Properties predicted by machine learning for real and hypothetical materials (not first-principles results):

When the VN(100)–1L-BiOI interface is calculated with ML-r2SCAN+rVV10, the unrelaxed work of separation is 0.39 J/m².

When the AuIn2(111)–1L-GaSe interface is calculated with ML-r2SCAN+rVV10, the unrelaxed work of separation is 0.30 J/m².

When the Re(0001)–1L-SnO interface is calculated with ML-r2SCAN+rVV10, the unrelaxed work of separation is 1.65 J/m².

We ran ML-r2SCAN+rVV10 on the PtTe–1L-MoSSe (S side down) interface and found that its unrelaxed work of separation is 0.34 J/m².

We ran ML-r2SCAN+rVV10 on the CoSi2(110)–1L-SnSe interface and found that its unrelaxed work of separation is 1.60 J/m².

When the IrO2(110)–1L-MoSi2N4 interface is calculated with ML-r2SCAN+rVV10, the unrelaxed work of separation is 0.51 J/m².

When the Os(0001)–1L-Bi2Se3 interface is calculated with ML-r2SCAN+rVV10, the unrelaxed work of separation is 2.55 J/m².

When the WSi2(110)–1L-PtTe2 interface is calculated with ML-r2SCAN+rVV10, the unrelaxed work of separation is 1.37 J/m².

When the TaC(100)–1L-h-BN interface is calculated with ML-r2SCAN+rVV10, the unrelaxed work of separation is 0.42 J/m².

We ran ML-r2SCAN+rVV10 on monolayer HfSe2 on Nb(110) and found that its unrelaxed work of separation is 1.80 J/m².

When monolayer antimonene on CoSi2(110) is calculated with ML-r2SCAN+rVV10, the unrelaxed work of separation is 1.36 J/m².

When the graphite–1L-InSe interface is calculated with ML-r2SCAN+rVV10, the unrelaxed work of separation is 0.26 J/m².

We ran ML-r2SCAN+rVV10 on the Rh(110)–1L-WSSe (S side down) interface and found that its unrelaxed work of separation is 1.63 J/m².

We ran ML-r2SCAN+rVV10 on monolayer SnS2 on Zn(10-10) and found that its unrelaxed work of separation is 0.54 J/m².

We ran ML-r2SCAN+rVV10 on the Cu3Au(111)–1L-PtS2 interface and found that its unrelaxed work of separation is 1.12 J/m².

We ran ML-r2SCAN+rVV10 on the MoSi2(110)–1L-MoSe2 interface and found that its unrelaxed work of separation is 0.78 J/m².